Approximate values from a learned model (not simulated directly)

Calculations on CrHf₈ (I4/mmm) with ML-r²SCAN yield an Im ε_inter at ħω = 1.25 eV of 30.9.
With ML-r²SCAN, we obtain for TiRhGe₄ (Cmmm) an Im ε_inter at ħω = 1.25 eV of 28.1.
Calculations on CuSiSe₃ (P2₁/m) with ML-r²SCAN+rVV10 yield an Im ε_inter at ħω = 1.25 eV of 3.10.
Calculations on Ra₂AlSnN (P2₁/m) with ML-r²SCAN+rVV10 yield an Im ε_inter at ħω = 1.25 eV of 8.4.
Calculations on TiTaCr₄ (F-43m) with ML-r²SCAN yield an Im ε_inter at ħω = 1.25 eV of 31.8.
Calculations on MnHgPt₂ (I4/mmm) with ML-r²SCAN yield an Im ε_inter at ħω = 1.25 eV of 31.7.
Calculations on HfBSn (Cmcm) with ML-r²SCAN yield an Im ε_inter at ħω = 1.25 eV of 21.1.
Calculations on ScCo₂AsSN (P2/c) with ML-r²SCAN yield an Im ε_inter at ħω = 1.25 eV of 17.6.
Calculations on GdMgRuB₆ (Pmma) with ML-r²SCAN yield an Im ε_inter at ħω = 1.25 eV of 15.1.
With ML-r²SCAN, we obtain for VWMoRu (F-43m) an Im ε_inter at ħω = 1.25 eV of 39.8.
With ML-r²SCAN, we obtain for Ca₄Zn₂Al (R-3m) an Im ε_inter at ħω = 1.25 eV of 22.4.
Calculations on YRuIn₂ (Cmcm) with ML-r²SCAN yield an Im ε_inter at ħω = 1.25 eV of 22.7.
Calculations on Co₂Ga (C2/m) with ML-r²SCAN yield an Im ε_inter at ħω = 1.25 eV of 26.4.
Calculations on AsNi₂Ge₂ (P4/nmm) with ML-r²SCAN yield an Im ε_inter at ħω = 1.25 eV of 30.6.
With ML-r²SCAN, we obtain for SrLaDyTl₇Pd₁₀ (C2/m) an Im ε_inter at ħω = 1.25 eV of 25.9.
With ML-r²SCAN, we obtain for EuCd₂P₂ (P-3m1) an Im ε_inter at ħω = 1.25 eV of 3.98.
Calculations on Zn₂Mg₃Ge₂ (R-3) with ML-r²SCAN yield an Im ε_inter at ħω = 1.25 eV of 26.0.
Calculations on Ti5Pd9Mo7 (Amm2) with ML-r²SCAN yield an Im ε_inter at ħω = 1.25 eV of 46.7.
Calculations on SrLa₂InO (P4/mmm) with ML-r²SCAN yield an Im ε_inter at ħω = 1.25 eV of 30.3.
Calculations on Sc₃RuIn₃Ga₂ (P-62m) with ML-r²SCAN yield an Im ε_inter at ħω = 1.25 eV of 22.5.
With ML-r²SCAN+rVV10, we obtain for TaNb₂W₂ (I4/mmm) an Im ε_inter at ħω = 1.25 eV of 21.7.
Calculations on TiRu₂SiB (I4mm) with ML-r²SCAN yield an Im ε_inter at ħω = 1.25 eV of 20.2.
With ML-r²SCAN, we obtain for HfPdB (Cmcm) an Im ε_inter at ħω = 1.25 eV of 17.4.
With ML-r²SCAN, we obtain for YbIn₂Ga₆Cu₁₅Rh₄ (P2/m) an Im ε_inter at ħω = 1.25 eV of 28.2.
With ML-r²SCAN, we obtain for Y4NbGa3 (P4/mmm) an Im ε_inter at ħω = 1.25 eV of 30.0.
With ML-r²SCAN+rVV10, we obtain for Y₃CoTe (P2₁/m) an Im ε_inter at ħω = 1.25 eV of 19.6.
With ML-r²SCAN, we obtain for Ba₂PdAl₇ (P-4m2) an Im ε_inter at ħω = 1.25 eV of 22.4.
With ML-r²SCAN, we obtain for La₂Zn₃MgAl₄ (P-4m2) an Im ε_inter at ħω = 1.25 eV of 28.7.
With ML-r²SCAN, we obtain for AuGa₆S₄ (Cmcm) an Im ε_inter at ħω = 1.25 eV of 13.3.
With ML-r²SCAN, we obtain for Au₅SnP (P3m1) an Im ε_inter at ħω = 1.25 eV of 36.5.
With ML-r²SCAN, we obtain for RhPd₂Al (Pnma) an Im ε_inter at ħω = 1.25 eV of 38.5.
With ML-r²SCAN, we obtain for Zr₆PtAg₂ (P-62m) an Im ε_inter at ħω = 1.25 eV of 31.7.